amorphous SiO2/HfO2 stack with an oxide layer whose cations are 75% tin and 25% indium
functional: ML-DFT (r2SCAN)
remark: a learned potential made the glass; this method failed a lab check; the HfO2 is largely crystalline
Vth change: -0.04 V

a-SiO2/boron oxide/a-HfO2 heterostructure with an interlayer cation sheet density of 3.6×10¹⁴ cm⁻²
functional: ML-DFT (r2SCAN)
remark: a learned potential made the glass; this method failed a lab check; the HfO2 is largely crystalline
Vth change: -0.14 V

amorphous SiO2/HfO2 stack with an oxide layer whose cations are 75% aluminum and 25% rubidium
functional: ML-DFT (r2SCAN)
remark: a learned potential made the glass; this method failed a lab check; the HfO2 is largely crystalline
Vth change: -0.57 V

amorphous SiO2/HfO2 stack with an oxide layer whose cations are 75% zirconium and 25% barium
functional: ML-DFT (r2SCAN)
remark: a learned potential made the glass; this method failed a lab check; the HfO2 is largely crystalline
Vth change: -0.53 V

amorphous SiO2/HfO2 stack with an oxide layer whose cations are 50% lanthanum and 50% promethium
functional: ML-DFT (r2SCAN)
remark: a learned potential made the glass; this method failed a lab check; the HfO2 is largely crystalline
Vth change: -0.61 V

amorphous SiO2/HfO2 stack with an oxide layer whose cations are 75% yttrium and 25% titanium
functional: ML-DFT (r2SCAN)
remark: a learned potential made the glass; this method failed a lab check; the HfO2 is largely crystalline
Vth change: -0.28 V

amorphous SiO2/HfO2 stack with an oxide layer whose cations are 75% molybdenum and 25% actinium
functional: ML-DFT (r2SCAN)
remark: a learned potential made the glass; this method failed a lab check; the HfO2 is largely crystalline
Vth change: -0.39 V

amorphous SiO2/HfO2 stack with an oxide layer whose cations are 75% tantalum and 25% promethium
functional: ML-DFT (r2SCAN)
remark: a learned potential made the glass; this method failed a lab check; the HfO2 is largely crystalline
Vth change: -0.21 V